Within ML-HSE06, the (10-10) surface of Sr3Sc3SbSi2O14 (P321) (from the bulk band edges) is found to have an electron affinity of 1.8 eV. Within ML-r²SCAN, a (101) slab of HoYV<sub>2</sub>O<sub>8</sub> (I-4m2, #119) (from the bulk band edges) (remark: 4f levels left out) is found to have an electron affinity of 2.8 eV. Within ML-HSE06, a (100) slab of diindium tritelluride (C2/m, #12) (from the bulk band edges) is found to have an electron affinity of 4.5 eV. A (010) slab of Mg<sub>3</sub>V<sub>3</sub>Cu<sub>2</sub>O<sub>12</sub> (P2/c, #13) (from the bulk band edges) was studied in ML-HSE06, where its electron affinity equals 5.0 eV.